Surrogate-model predictions

We ran ML-HSE06 on Nb on Hf's site next to W on Hf's site in monoclinic HfO2 (P21/c) (remark: shallow levels aren't counted) and found that its (2+/+) defect level above the top of the valence band is 3.3 eV.